## amorphous Fe79Zr14B7
ML-r²SCAN results
remark: a learned potential made the glass
density: 7.4 g/cm³